A machine-learned model estimated all of the following values to approximate the stated functional; they are not calculations or measurements. Some random noise has been added.

Q: What is the surrogate HSE06 neutral-pair binding energy for the nearest-neighbour pair of a single Pt interstitial and the Ti interstitial in germanium? A: 1.3 eV.
For Au on a host lattice site paired with the W interstitial at nearest-neighbour distance in Si (Fd-3m), the surrogate HSE06 binding energy (energy released when two neutral defects form a neutral pair) is about 1.6 eV.
For a defect pair in SiGe, ordered as zinc blende (the real alloy is random) with Mg substituting for Ge next to substitutional Co on the Ge site (remark: all defects neutral), we find the surrogate HSE06 pairwise binding energy to be about 0.8 eV.
The surrogate HSE06 result for the pairing energy (isolated neutral defects minus neutral pair, positive if bound) of the nearest-neighbour configuration of interstitial Ta and Ga substituting for Ge in SiGe, ordered as zinc blende (the real alloy is random) is about 1.6 eV.
What does surrogate HSE06 give for the binding energy (separated minus paired, all defects neutral) of interstitial Mn paired with substitutional Al on the Si site at nearest-neighbour distance in SiGe, ordered as zinc blende (the real alloy is random)? 1.1 eV.
The pair stabilization energy (energy saved by combining two neutral defects into a neutral complex) obtained with surrogate HSE06 for the nearest-neighbour configuration of Fe at an interstitial site and Li substituting for Ge in SiGe, ordered as zinc blende (the real alloy is random) is 3.5 eV.
With surrogate HSE06, the incremental interstitial binding energy for one N atom in an interstitial position held at a monovacancy with one Sn substituted in its first shell in germanium (remark: all defects neutral) is 3.0 eV.
The defect binding energy (pair and separate parts all uncharged, positive means bound) obtained with surrogate HSE06 for a substitutional Mn atom with a single Zn atom replacing Si as its nearest neighbour in silicon is about 0.9 eV.
Surrogate HSE06 cumulative binding energy for a vacancy decorated with one In and three Sb on adjacent substitutional sites in Ge (Fd-3m) (remark: all defects neutral): 5.7 eV.
The surrogate HSE06 prediction for the pair binding energy (energy of the isolated neutral defects minus that of the neutral pair) of a pair of adjacent defects in silicon comprising one Li atom in an interstitial position and one Zr atom in place of a host Si atom is 0.73 eV.
For reference, the surrogate HSE06 binding energy (separated minus paired, all defects neutral) for a monovacancy immediately neighbouring one Cl atom in an interstitial position in germanium is about 2.4 eV.
